Estimates, from a fitted model

Under ambient conditions, Sr₄GdFe₃O₁₀ has an ML-estimated total thermal conductivity of 1.91 W m⁻¹ K⁻¹.
Under ambient conditions, BaPdSb has an ML-estimated total thermal conductivity of 10.0 W m⁻¹ K⁻¹.